Machine-learning estimates, not calculations

zinc-blende ZnS (F-43m), K_Zn-Se_S pair | ML-HSE06 | binding energy (positive if they attract) (between neutral defects) 0.99 eV